Surrogate-model predictions

{"compound": "β-Ga₂O₃", "system": "defect pair of an interstitial vanadium atom and a Fe dopant on a Ga site", "method": "surrogate HSE", "binding energy (positive if they attract) (between neutral defects) [eV]": 1.08}
{"compound": "silicon", "system": "Au substituting for Si and one Zn atom in place of a host Si atom side by side", "method": "surrogate HSE06", "energy gain upon Au_Si(0) + Zn_Si(-2) → Au_Si–Zn_Si(-2) [eV]": 1.12}
{"compound": "diamond-cubic Ge", "system": "nearest-neighbor pair of a Li interstitial and an extra, interstitial Li atom", "method": "surrogate HSE06", "binding energy when E_F lies at the valence band's top [eV]": -0.24}
{"compound": "α-SnO", "system": "complex of B on the Sn site and S in place of one O atom", "method": "ML-estimated HSE06", "binding energy (Fermi level at mid-gap) [eV]": 0.6}
{"compound": "zinc-blende SiGe", "space_group": "F-43m", "system": "C_Ge-Pt_Si pair, an ordered alloy", "method": "ML-HSE06", "binding energy for all-neutral constituents [eV]": 0.56}
{"compound": "theta-Al2O3", "space_group": "C2/m", "system": "single Al vacancy in the first coordination shell of C occupying one O site", "method": "estimated HSE06", "binding energy of the pair in charge state +3 [eV]": 7.78}
{"compound": "bixbyite Y2O3", "system": "Cl_O-Si_Y pair", "method": "ML-estimated HSE06", "pair binding energy (Cl_O(0) + Si_Y(-1) → Cl_O–Si_Y(-1)) [eV]": 1.54}
{"compound": "monoclinic ZrO2", "space_group": "P21/c", "system": "Ba occupying one Zr site in the first coordination shell of the F interstitial", "method": "ML-predicted HSE06", "binding energy with the Fermi level at the conduction band's bottom [eV]": 0.47}
{"compound": "zinc-blende SiC", "system": "complex of lutetium in place of one silicon atom and an extra, interstitial cobalt atom", "method": "surrogate HSE06", "pair binding energy for a Fermi level at the conduction band's bottom [eV]": 0.9}
{"compound": "anatase (TiO2)", "system": "complex of F in place of one O atom and S on the O site", "method": "surrogate HSE06", "neutral binding energy [eV]": 0.09}
{"compound": "α-quartz SiO2", "system": "V_O vacancy next to a H_i interstitial", "method": "ML-HSE06", "pair binding energy for a Fermi level at mid-gap [eV]": 0.99}
{"compound": "monoclinic HfO2", "system": "nearest-neighbour pair of interstitial Cr and a single Sn atom replacing Hf", "method": "ML-predicted HSE06", "binding energy for E_F pinned at mid-gap [eV]": 0.25}
{"compound": "rutile SnO2", "space_group": "P42/mnm", "system": "substitutional Mg on the Sn sublattice paired with substitutional Sr on the Sn sublattice", "method": "estimated HSE06", "binding energy of the complex formed via Mg_Sn(0) + Sr_Sn(0) → Mg_Sn–Sr_Sn(0) [eV]": 1.97}
{"compound": "orthorhombic Si2N2O", "system": "Mn_i-Mn_i complex", "method": "ML-estimated HSE06", "reaction energy gain for Mn_i(+2) + Mn_i(+2) → Mn_i–Mn_i(+4) [eV]": -1.57}
{"compound": "wurtzite GaN", "system": "hafnium in place of one gallium atom paired with a nitrogen vacancy", "method": "ML-estimated HSE06", "binding energy (positive if they attract) (Fermi level at the valence band's top) [eV]": -1.43}
{"compound": "cubic In2O3", "system": "substitutional Ga on the In site and the Sr-on-In substitution on neighbouring sites", "method": "ML-estimated HSE06", "neutral-state association energy [eV]": 0.5}
{"compound": "tungstenite (WS2)", "space_group": "P63/mmc", "system": "first-neighbour pair formed by O substituting for S and substitutional Cd on the W site", "method": "estimated HSE06", "binding energy with pair and constituents neutral [eV]": 0.6}
{"compound": "cubic CeO2", "system": "single Be interstitial as a nearest neighbour of an interstitial Cu atom", "method": "ML-HSE06", "energy released by the reaction Be_i(+2) + Cu_i(+1) → Be_i–Cu_i(+3) [eV]": 0.2}
{"compound": "zinc-blende AlAs", "system": "substitutional N on the As site adjacent to Cl occupying one As site", "method": "ML-predicted HSE06", "binding energy for all-neutral constituents [eV]": 0.44}
{"compound": "diamond", "system": "1NN complex of the O-on-C substitution with the C_i defect", "method": "surrogate HSE06", "binding energy (positive if they attract) (Fermi level at the valence band's top) [eV]": 3.48}
{"compound": "InGaZnO4", "space_group": "P2/m", "system": "complex of substitutional Fe on the Zn sublattice and a Ta atom occupying a Zn site, an ordered alloy", "method": "estimated HSE06", "complex binding energy for total charge +2 [eV]": 0.25}
{"compound": "bulk 2H-MoS2", "system": "complex of a P_S substitution and a Mn_i interstitial", "method": "ML-HSE06", "binding energy (attraction positive) for P_S(-1) + Mn_i(+2) → P_S–Mn_i(+1) [eV]": 1.17}
{"compound": "quartz-type GeO2", "system": "C at a site normally held by Ge and a single Mn interstitial side by side", "method": "surrogate HSE06", "pair binding energy (C_Ge(0) + Mn_i(+1) → C_Ge–Mn_i(+1)) [eV]": 1.36}
{"compound": "Hf0.5Zr0.5O2 in hafnia's polar orthorhombic form, with Hf and Zr in alternate (001) planes", "system": "nearest-neighbor pair of Ge replacing a Zr atom and a Be_Hf substitution", "method": "ML-predicted HSE06", "binding energy (positive if they attract) (Be_Hf(-2) + Ge_Zr(0) → Be_Hf–Ge_Zr(-2)) [eV]": 0.43}